Machine-learning estimates, not calculations

tetragonal Ba₂Nb₅O₉ (001)/tetragonal dihafnium silicide (101) was studied in ML-estimated r2SCAN+rVV10, where its ideal work of separation equals 2.21 J/m2.

Within ML-estimated r2SCAN+rVV10, Im-3m Ir3Ge7(110) on Fm-3m Mg2Si(110) (remark: this method failed a lab check: work of separation) is found to have an ideal work of separation of 1.84 J/m2.

Within ML-estimated r2SCAN+rVV10, orthorhombic cobalt digermanide (110)/hexagonal magnesium (0001) is found to have an ideal work of separation of 2.05 J/m2.